Neural-network predictions for possibly hypothetical materials.

1. Ca(111) deposited on YF3(001): ML-r²SCAN+rVV10 with HSE06 band edges electron Schottky barrier 2.34 eV
2. Ir(001) on MgWO4(−111) (wolframite structure): ML-r²SCAN+rVV10 with HSE06 band edges electron Schottky barrier 1.34 eV
3. CuAu(101) deposited on La2O3(0001): ML-r²SCAN+rVV10 with HSE06 band edges electron Schottky barrier 2.65 eV
4. K(110) deposited on rutile-structured GeO2(100): ML-r²SCAN+rVV10 with HSE06 band edges electron Schottky barrier -0.43 eV
5. Rh(001) deposited on Li-ended LiAlO2(101): ML-r²SCAN+rVV10 with HSE06 band edges electron Schottky barrier 2.84 eV
6. Sc(0001) on WO3(−101) (monoclinic tungsten trioxide structure): ML-r²SCAN+rVV10 with HSE06 band edges electron Schottky barrier 0.02 eV
7. Cu(111) deposited on GaPO4(01−12): ML-r²SCAN+rVV10 with HSE06 band edges electron Schottky barrier 2.51 eV
8. Ag(111) deposited on GaN(10−10): ML-r²SCAN+rVV10 with HSE06 band edges electron Schottky barrier 1.45 eV
9. CoAl(110) deposited on Si-ended La2SiO5(010): ML-r²SCAN+rVV10 with HSE06 band edges electron Schottky barrier 2.18 eV
10. Re(0001) deposited on Ta3N5(011): ML-r²SCAN+rVV10 with HSE06 band edges electron Schottky barrier 0.28 eV
11. Ir(111) deposited on YPO4(100): ML-r²SCAN+rVV10 with HSE06 band edges electron Schottky barrier 4.24 eV
12. Os(0001) deposited on ThO2(111): ML-r²SCAN+rVV10 with HSE06 band edges electron Schottky barrier 2.70 eV
13. Rh(111) deposited on CaTiO3(001): ML-r²SCAN+rVV10 with HSE06 band edges electron Schottky barrier 0.51 eV
14. Al3Sc(111) deposited on LaGaO3(120): ML-r²SCAN+rVV10 with HSE06 band edges electron Schottky barrier 1.81 eV
15. CuPd(110) deposited on LiYF4(112): ML-r²SCAN+rVV10 with HSE06 band edges electron Schottky barrier 4.50 eV
16. Pt(001) deposited on BaF2(111): ML-r²SCAN+rVV10 with HSE06 band edges electron Schottky barrier 4.52 eV
17. CoAl(110) deposited on Pb-ended PbTiO3(100): ML-r²SCAN+rVV10 with HSE06 band edges electron Schottky barrier 1.13 eV
18. In(101) deposited on BaO-ended BaSnO3(001): ML-r²SCAN+rVV10 with HSE06 band edges electron Schottky barrier -0.46 eV
19. Pt(001) deposited on quartz-structured GeO2(0001): ML-r²SCAN+rVV10 with HSE06 band edges electron Schottky barrier 1.02 eV
20. Ni(001) deposited on ZnTiO3(10−14): ML-r²SCAN+rVV10 with HSE06 band edges electron Schottky barrier 1.45 eV
21. Sn(100) on MoO3(100) (molybdite structure): ML-r²SCAN+rVV10 with HSE06 band edges electron Schottky barrier 0.39 eV
22. Sb(0001) deposited on LiF(001): ML-r²SCAN+rVV10 with HSE06 band edges electron Schottky barrier 6.32 eV
23. Zn(0001) on Y2SiO5(001) (X2 oxyorthosilicate structure): ML-r²SCAN+rVV10 with HSE06 band edges electron Schottky barrier 3.01 eV
24. Rh(001) deposited on ScN(001): ML-r²SCAN+rVV10 with HSE06 band edges electron Schottky barrier 0.12 eV
25. Sn(100) deposited on LiCl(001): ML-r²SCAN+rVV10 with HSE06 band edges electron Schottky barrier 4.02 eV
26. Zr(0001) deposited on Ta2O5(111): ML-r²SCAN+rVV10 with HSE06 band edges electron Schottky barrier 0.59 eV
27. Cr(110) deposited on Si2N2O(110): ML-r²SCAN+rVV10 with HSE06 band edges electron Schottky barrier 3.76 eV
28. Sn(100) deposited on Na2O(110): ML-r²SCAN+rVV10 with HSE06 band edges electron Schottky barrier 0.52 eV
29. CuZn(110) deposited on CeO2(111): ML-r²SCAN+rVV10 with HSE06 band edges electron Schottky barrier 0.82 eV
30. Os(0001) deposited on SnO(001): ML-r²SCAN+rVV10 with HSE06 band edges electron Schottky barrier -0.11 eV
31. RuAl(110) deposited on Sr-ended SrSnO3(010): ML-r²SCAN+rVV10 with HSE06 band edges electron Schottky barrier 0.20 eV
32. Au(111) deposited on YOF(0001): ML-r²SCAN+rVV10 with HSE06 band edges electron Schottky barrier 4.05 eV